Surrogate-model predictions

[ML-predicted r2SCAN] AlAs (F-43m), Br on interstitial sites, q = +1, zinc-blende: migration barrier = 1.22 eV
[estimated HSE06] CdTe (F-43m), mobile interstitial Ti carrying total charge +2, zinc-blende: long-range migration barrier = 1.08 eV
[surrogate HSE06] Si, Zr_i in charge state +1, diamond-cubic: migration barrier = 2.42 eV
[ML-predicted r2SCAN] WSe2 (P63/mmc), mobile interstitial B with charge -1, bulk 2H: long-range migration barrier = 1.22 eV
[estimated r2SCAN] HfO2 (P21/c), In_Hf–V_Hf complex [-5], monoclinic: hopping barrier for long-range diffusion = 2.31 eV
[estimated r2SCAN] La2O3 (P-3m1), Pd migration by the interstitial mechanism, hexagonal, charge +2: activation energy for migration = 1.43 eV
[ML-HSE06] 4H-SiC, Sr on the Si site paired with a Si vacancy with charge +2: migration barrier = 5.1 eV
[estimated r2SCAN] Cu2O, C_i, q = +4, cuprite: hopping barrier for long-range diffusion = 1.16 eV